{"compound": "K3NbSe4", "space_group": "Pnma", "system": "Ni on Nb's site", "method": "ML-DD-RSH-CAM", "remark": "further charges may be stable", "trap level Et − Ev (0/+1) [eV]": 0.41}
{"compound": "tetragonal MgF2", "space_group": "No. 136", "system": "Mg-site Al (Al_Mg)", "method": "ML-r2SCAN with HSE06 band edges", "remark": "further charges may be stable", "trap level Et − Ev (0/+1) [eV]": 8.24}
{"compound": "BaMgO2", "space_group": "R-3m", "system": "Y on Ba's site", "method": "ML-r2SCAN with HSE06 band edges", "remark": "further charges may be stable", "trap level Et − Ev (0/+1) [eV]": 3.68}
{"compound": "rhombohedral RbTmO2", "space_group": "No. 166", "system": "Tm-site Zr (Zr_Tm)", "method": "ML-DD-RSH-CAM", "remark": "further charges may be stable; 4f levels left out", "trap level Et − Ev (0/+1) [eV]": 6.16}
{"compound": "Cu2InGaO4", "space_group": "P-3m1", "system": "Mg on Cu's site", "method": "ML-r2SCAN with HSE06 band edges", "remark": "further charges may be stable", "trap level Et − Ev (0/+1) [eV]": 1.79}
{"compound": "monoclinic Mg2Ge2AsP3", "space_group": "No. 5", "system": "P vacancy (V_P)", "method": "ML-r2SCAN with HSE06 band edges", "remark": "further charges may be stable", "trap level Et − Ev (0/+1) [eV]": 0.65}
{"compound": "Sr6InAl(BO3)6", "space_group": "R-3", "system": "Cl on O's site", "method": "ML-r2SCAN with HSE06 band edges", "remark": "further charges may be stable", "trap level Et − Ev (0/+1) [eV]": 4.79}
{"compound": "trigonal BaGeTeS6", "space_group": "No. 149", "system": "S vacancy (V_S)", "method": "ML-r2SCAN with HSE06 band edges", "remark": "further charges may be stable", "trap level Et − Ev (0/+1) [eV]": 0.88}
{"compound": "monoclinic Cu2CdSiTeSe3", "space_group": "No. 8", "system": "Cd-site In (In_Cd)", "method": "ML-r2SCAN with HSE06 band edges", "remark": "further charges may be stable", "trap level Et − Ev (0/+1) [eV]": 1.23}
{"compound": "MgCdO2", "space_group": "Pna21", "system": "Cr on Cd's site", "method": "ML-hybrid DFT (HSE06)", "remark": "further charges may be stable", "trap level Et − Ev (0/+1) [eV]": 2.51}
{"compound": "AgCd2InSe4", "space_group": "I-42m", "system": "Ni on In's site", "method": "ML-hybrid DFT (HSE06)", "remark": "further charges may be stable", "trap level Et − Ev (0/+1) [eV]": 0.01}
{"compound": "trigonal AgInP2Se6", "space_group": "No. 163", "system": "Se-site Br (Br_Se)", "method": "ML-r2SCAN+rVV10 with HSE06 band edges", "remark": "further charges may be stable", "trap level Et − Ev (0/+1) [eV]": 0.91}
{"compound": "TiO2", "space_group": "Pbcn", "system": "Si on Ti's site", "method": "ML-hybrid DFT (HSE06)", "remark": "further charges may be stable", "trap level Et − Ev (0/+1) [eV]": 0.76}
{"compound": "monoclinic ZnGeSe3", "space_group": "No. 14", "system": "Zn-site Ga (Ga_Zn)", "method": "ML-r2SCAN+rVV10 with HSE06 band edges", "remark": "further charges may be stable", "trap level Et − Ev (0/+1) [eV]": 1.62}
{"compound": "orthorhombic CuInZrS3", "space_group": "No. 63", "system": "In on the Cu site (In_Cu)", "method": "ML-hybrid DFT (HSE06)", "remark": "further charges may be stable", "trap level Et − Ev (0/+1) [eV]": 1.05}
{"compound": "Zn2Ti3O8", "space_group": "P4332", "system": "Dy on Zn's site", "method": "ML-r2SCAN with HSE06 band edges", "remark": "further charges may be stable; 4f levels left out", "trap level Et − Ev (0/+1) [eV]": 4.16}